Machine-learning estimates, not calculations

## NbIr3(110) with a SrPd2(111) overlayer
ML-estimated r2SCAN+rVV10 results
work of separation: 2.81 J/m²

## ZnO(10-10) with a TiSi(001) overlayer
ML-estimated r2SCAN+rVV10 results
remark: this method failed a lab check: work of separation
work of separation: 1.77 J/m²

## Co2Si(001) with a Hf2Ge(112) overlayer
ML-estimated r2SCAN+rVV10 results
work of separation: 3.95 J/m²

## trigonal La2O3(0001) with a hexagonal Co(0001) overlayer
ML-estimated r2SCAN+rVV10 results
remark: this method failed a lab check: work of separation
work of separation: 1.25 J/m²